Surrogate-model predictions for materials that may not exist (not calculations)

ML-r2SCAN gives Be2RuSc (Pnma, no. 62) an interband ε2 (5 eV) of 7.54.
ML-r2SCAN predicts that VGaSb (Fddd) has an interband ε2 (5 eV) of 14.6.
ML-r2SCAN+rVV10 gives LuSc5Sb6 (C2/m) an interband ε2 (5 eV) of 8.26.
ML-r2SCAN gives ScPd4Ca2Ge3 (P-4m2, no. 115) an interband ε2 (5 eV) of 6.55.